According to ML-r²SCAN, olivine-type GeMg$_2$S$_4$ has a predicted energy band gap of 2.8 eV.
At the ML-HSE level, KTiOF3 (space group Ama2) shows a predicted energy band gap of 5.3 eV.
According to ML-r²SCAN+rVV10, a Ta$_2$Se contact to single-layer GaSe has a rigid work of separation of 0.3 J/m2.
According to ML-r²SCAN, the (1-10) surface of Al3InSn2O9 (space group P-1) has an ionization potential (IP) of 5.9 eV.
At the ML-r²SCAN level, a dilute Cu solute in Mn (space group I-43m) shows a heat of solution with respect to the pure elemental solute of -0.1 eV.
According to ML-r²SCAN, the (100) face of beryllium chloride (BeCl$_2$) (space group P2$_1$3, no. 198) has a γ$_{surf}$ of 0.2 J/m2.
According to ML-r²SCAN, intermetallic Sc$_4$PtCu$_2$Al (space group R-3m, no. 166) has a formation energy per atom of -0.6 eV/atom.
According to ML-HSE, silver cadmium aluminum selenide (AgCd$_2$AlSe$_4$) (space group I-4, no. 82) has a predicted energy band gap of 1.8 eV.
According to ML-r²SCAN+rVV10, a Ru(0001) contact to single-layer InSe has a rigid work of separation of 1.5 J/m2.
According to ML-r²SCAN+U, AgVSeO6 (space group Cc) has a K$_0$ of 92 GPa.
According to ML-r²SCAN+rVV10, the CuPd(110)–Li$_2$O(111) interface (remark: this method failed a lab check) has an interface separation energy of 0.8 J/m2.
According to ML-r²SCAN, O$_7$Pr$_3$Sb(021) surface (space group Cmcm, no. 63) (from the bulk band edges) (remark: 4f levels left out) has an ionization potential (IP) of 6.1 eV.
According to ML-r²SCAN, the Mo$_3$Mn–a-SiO$_2$ interface (remark: a learned potential made the glass) has an unrelaxed work of adhesion of 1.8 J/m2.
According to ML-r²SCAN on a learned potential's paths, Si interstitial migration in SeSi$_2$ (space group Amm2, no. 38) (path: the easiest) has a diffusion barrier of 0.6 eV.
According to ML-r²SCAN+rVV10 with HSE06 band edges, a film of orthorhombic Sr$_3$As$_4$(010) on hexagonal ScAl$_3$C$_3$(10-14) has a valence band step from ScAl$_3$C$_3$ to Sr$_3$As$_4$ of -0.3 eV.
At the ML-HSE06 + SOC level, In0.625Al0.3125Ga0.0625As0.75P0.25/In0.375Al0.625P on In0.25Al0.75P(001) (remark: this method failed a lab check) shows a valence band step from In$_{0.375}$Al$_{0.625}$P to In$_{0.625}$Al$_{0.3125}$Ga$_{0.0625}$As$_{0.75}$P$_{0.25}$ of 0.8 eV.